In place of calculations or measurements, all entries below give a machine-learned model's estimate of what the named method would yield. Some random noise has been added.

The value we adopt for the ML-r2SCAN+rVV10 work of separation (relaxed, with the impurity staying on whichever surface gives the lower energy) of the Cu(001)/Al-ended 211 MAX-type V2AlC(0001) junction incorporating 8.0 P atoms per square nanometre (remark: this method has passed no lab check, and failed one on pairs that react) is 2.1 J/m2.
Our ML-r2SCAN+rVV10 estimate of the relaxed interfacial work of separation for W(110) bonded to TaN-ended ε-Fe2N-type Ta2N(10-11) with O impurities at 3.5e14 cm⁻² in between (remark: this method has passed no lab check, and failed one on pairs that react) is 2.9 J/m2.
The table lists the ML-r2SCAN+rVV10 separation energy per unit area (after relaxation, impurity kept on the side that minimizes the energy) for the In(101)/rock salt-type NaF(001) junction incorporating 4.4 atoms of O per square nanometre (remark: this method failed a lab check: a work of adhesion's change between two substrates) as 0.4 J/m².
The ML-r2SCAN+rVV10 data give the interfacial work of separation for Nb(110) on Ru-ended RuSi(111) (caesium chloride structure) with 4.3 B atoms per square nanometre trapped beneath the film (remark: this method has passed no lab check, and failed one on pairs that react) as about 4.7 J/m2.
In ML-r2SCAN+rVV10, the work of separation associated with Nb(110) in contact with La2O3(0001) (A-type sesquioxide structure) across an interface containing 5.3 S atoms per square nanometre (remark: this method failed a lab check: a work of adhesion's change between two substrates) is 0.5 J/m².
For the relaxed work of separation (cost per unit area of detaching the film, with the impurity on the more favourable face) for Y(0001) deposited over B at a dose of 4.5e14 cm^-2 on β-YF3-type YF3(010) (remark: this method failed a lab check: a work of adhesion's change between two substrates), the ML-r2SCAN+rVV10 value is 0.82 J/m2.
Property: film-substrate work of separation (including relaxation, with the impurity remaining on the surface where it is more stable); system: Cr(110) on antifluorite-type Na2O(111) with P at a coverage of 0.19 ML between them (remark: not checked against measurements); ML-r2SCAN value: 0.69 J/m².
Applied to the Ga(010)-on-BeO(11-20) (wurtzite structure) interface carrying O at 5.9 atoms per nm² (remark: this method failed a lab check: a work of adhesion's change between two substrates), ML-r2SCAN+rVV10 gives the relaxed work of separation (impurity left on the energetically preferred surface) as 1.2 J/m2.
At the ML-r2SCAN level, the work of separation after relaxation for Au(001) on HfGeO4(001) (scheelite structure) with C impurities at 8.5e14 cm⁻² between them (remark: not checked against measurements) is about 0.3 J/m².
Q: What is the ML-r2SCAN relaxed work of adhesion for Pd(111) deposited over 8.8 O atoms per square nanometre on wolframite-type ZnWO4(010) (remark: not checked against measurements)? A: 0.1 J/m2.
ML-r2SCAN work of separation after relaxation for the Zr(0001)/Hf-ended HfB2(0001) (aluminium diboride structure) stack with O impurities at 1.3e15 cm⁻² between the layers (remark: not checked against measurements): 2.9 J/m².
In this work, the work of separation for a layer of Al3Sc(111) on a substrate of 4H-type SiC(11-20) with Cr at 1/3 monolayer coverage sandwiched between them (remark: not checked against measurements) at the ML-r2SCAN level is 2.6 J/m2.
With exchange and correlation described by ML-r2SCAN, the relaxed adhesion energy (work per area to split the interface, minimized over which surface keeps the impurity) for the interface between Pt(001) and RuO2(110) (rutile structure) containing H impurities at 3.1e14 cm⁻² (remark: not checked against measurements) is about 1.1 J/m2.
The ML-r2SCAN number for the relaxed separation energy per unit area of an interface holding 0.67 ML of Cl between Cu(111) and Ta-ended tungsten carbide-type TaN(0001) (remark: not checked against measurements) is 0.4 J/m².
Property: relaxed film-substrate work of separation; system: the Pt(111)/TiO2(110) (rutile structure) boundary decorated with B at an areal density of 7.8 nm^-2 (remark: this method failed a lab check: a work of adhesion's change between two substrates); ML-r2SCAN+rVV10 value: 2.2 J/m².
The table lists the ML-r2SCAN work of separation for LiAlO2(100) (γ-LiAlO2 structure) covered first with 0.13 ML of Cl and then with Ru(0001) (remark: not checked against measurements) as 0.1 J/m².
The value we adopt for the ML-r2SCAN work of adhesion (energy per area to part the interface into relaxed surfaces, leaving the impurity where the energy is lower) of Sr(001)/YSi(010) (CrB structure) with B at a coverage of 2.38 ML between film and substrate (remark: not checked against measurements) is 1.5 J/m².
ML-r2SCAN+rVV10 predicts the relaxed work of separation for Pd(001) bonded to baddeleyite-type HfO2(111) with 12.3 atoms/nm² of F in between (remark: this method failed a lab check: a work of adhesion's change between two substrates) to be 1.63 J/m².
